crystal  symmetry  functional  formation energy [eV/atom]
Y2ScNi6P3N3  Pmm2  ML-r2SCAN meta-GGA  -1.03